# Values estimated by a neural network for possibly hypothetical materials

Within ML-r2SCAN with HSE06 band edges, a vacant tin site (Va_Sn) in SnMgGeO5 in #15 (in the growth that favours it most) (remark: further charges may be stable) is found to have a formation energy (E_F = E_g/2) of 6.80 eV.

A hydrogen-on-oxygen substitution (H_O) in GaInCu2O4 in #164 (in the growth that favours it most) was studied in ML-r2SCAN with HSE06 band edges (remark: further charges may be stable), where its formation energy (E_F = E_g/2) equals 2.23 eV.

Within an ML model of the study of a defect (r2SCAN, against HSE06's band edges), a nitrogen-on-oxygen substitution (N_O) in ZrThO4 in #13 (remark: further charges may be stable) is found to have a mid-gap defect formation energy in the most favourable chemical-potential limit of 1.15 eV.

Within an ML model of the study of a defect (r2SCAN+rVV10, against HSE06's band edges), a silicon-on-sulfur substitution (Si_S) in PaNaRb2S4 in #10 (remark: further charges may be stable) is found to have a mid-gap defect formation energy in the most favourable chemical-potential limit of 3.04 eV.

A nitrogen-on-scandium antisite (N_Sc) in ScLaN2 in #194 (in the growth that favours it most) was studied in ML-r2SCAN with HSE06 band edges (remark: further charges may be stable), where its formation energy (E_F = E_g/2) equals 5.24 eV.

Within ML-r2SCAN with HSE06 band edges, a native fluorine interstitial (F_i) in beryllium difluoride in #136 (in the growth that favours it most) (remark: further charges may be stable) is found to have a formation energy (E_F = E_g/2) of 0.80 eV.

A germanium-on-boron substitution (Ge_B) in boron monoarsenide in #186 (in the growth that favours it most) was studied in ML-r2SCAN with HSE06 band edges (remark: further charges may be stable), where its formation energy (E_F = E_g/2) equals 2.28 eV.

Within ML-r2SCAN with HSE06 band edges, a germanium-on-tellurium substitution (Ge_Te) in Ti3La6TeO18 in #1 (in the growth that favours it most) (remark: further charges may be stable) is found to have a formation energy (E_F = E_g/2) of 0.97 eV.

Within ML-r2SCAN with HSE06 band edges, a chlorine-on-oxygen substitution (Cl_O) in dipraseodymium trioxide in #114 (in the growth that favours it most) (remark: further charges may be stable) is found to have a formation energy (E_F = E_g/2) of -0.21 eV.

The hydrogen interstitial (H_i) in C3S in #186 was studied in an ML model of the study of a defect (r2SCAN, against HSE06's band edges, with one trapped carrier's self-interaction removed) (remark: further charges may be stable), where its mid-gap defect formation energy in the most favourable chemical-potential limit equals 0.81 eV.

Within ML-r2SCAN with HSE06 band edges, a tellurium-on-arsenic substitution (Te_As) in chalcopyrite SnMnAs2 (in the growth that favours it most) (remark: further charges may be stable) is found to have a formation energy (E_F = E_g/2) of 0.68 eV.

Within an ML model of the study of a defect (r2SCAN, against HSE06's band edges), the hydrogen interstitial (H_i) in stannite copper magnesium tin selenide (remark: further charges may be stable) is found to have a mid-gap defect formation energy in the most favourable chemical-potential limit of 1.45 eV.

A tellurium-on-antimony substitution (Te_Sb) in RuNbSb in #216 (in the growth that favours it most) was studied in ML-r2SCAN with HSE06 band edges (remark: further charges may be stable), where its formation energy (E_F = E_g/2) equals -0.13 eV.

O vacancy in K5CoO2Se in P4/mmm (in the growth that favours it most) was studied in ML-r2SCAN+rVV10 with HSE06 band edges (remark: further charges may be stable), where its formation energy (E_F = E_g/2) equals 1.44 eV.

F vacancy in In2CF2 in P-3m1 (in the growth that favours it most) was studied in ML-r2SCAN+rVV10 with HSE06 band edges (remark: further charges may be stable), where its formation energy (E_F = E_g/2) equals -0.42 eV.

Within an ML model of the study of a defect (r2SCAN, against HSE06's band edges), a tin-on-gallium substitution (Sn_Ga) in gallium mononitride in #216 (remark: further charges may be stable) is found to have a mid-gap defect formation energy in the most favourable chemical-potential limit of 1.29 eV.

A mercury-on-cadmium substitution (Hg_Cd) in Ga4CdAs4Se in #160 (in the growth that favours it most) was studied in ML-r2SCAN with HSE06 band edges (remark: further charges may be stable), where its formation energy (E_F = E_g/2) equals 0.07 eV.

An iron-on-vanadium substitution (Fe_V) in lanthanum orthovanadate in #141 was studied in an ML model of the study of a defect (r2SCAN, against HSE06's band edges) (remark: further charges may be stable), where its mid-gap defect formation energy in the most favourable chemical-potential limit equals 1.30 eV.

Within ML-r2SCAN with HSE06 band edges, an arsenic-on-tungsten substitution (As_W) in barium magnesium tungstate in #225 (in the growth that favours it most) (remark: further charges may be stable) is found to have a formation energy (E_F = E_g/2) of 0.31 eV.

Within ML-r2SCAN+rVV10 with HSE06 band edges, a beryllium-on-mercury antisite (Be_Hg) in Be2HgTe3 in #43 (in the growth that favours it most) (remark: further charges may be stable) is found to have a formation energy (E_F = E_g/2) of 0.09 eV.

N on O's site in BaZrO3 in I4/mcm (in the growth that favours it most) was studied in ML-r2SCAN with HSE06 band edges (remark: further charges may be stable), where its formation energy (E_F = E_g/2) equals 1.44 eV.

The hydrogen interstitial (H_i) in HgMg3S4 in #215 (in the growth that favours it most) was studied in ML-r2SCAN with HSE06 band edges (remark: further charges may be stable), where its formation energy (E_F = E_g/2) equals 1.06 eV.

Within an ML model of the study of a defect (r2SCAN+rVV10, against HSE06's band edges), an arsenic-on-selenium substitution (As_Se) in Mg4Se3S in #25 (remark: further charges may be stable) is found to have a mid-gap defect formation energy in the most favourable chemical-potential limit of 1.22 eV.

Within ML-r2SCAN with HSE06 band edges, a vacant oxygen site (Va_O) in PtLi2TeO6 in #34 (in the growth that favours it most) (remark: further charges may be stable) is found to have a formation energy (E_F = E_g/2) of 1.57 eV.